Estimates, from a fitted model

The ML-estimated bandgap of NbRb<sub>3</sub>S<sub>4</sub> is generally given as 3.6 electron-volts.